A fitted model's guesses for materials that may not exist:

Q: What does ML-r²SCAN+U+rVV10 give for rhombohedral K3Na3MnCl8 (space group R-3m, #166)?
A: The hole mass is 8.6 m_e.